Estimated by a model fitted to DFT

With ML-r2SCAN+rVV10, we obtain for P63/mmc TaS2(0001) on P63/mmc SrAgP(0001) (remark: this method failed a lab check: work of separation) an ideal work of separation of 1.3 J m⁻².

Calculations on the Ag(110)/ZnV₂O₆(001) interface with ML-r2SCAN+rVV10 (remark: this method failed a lab check: work of separation) yield an ideal work of separation of 0.7 J m⁻².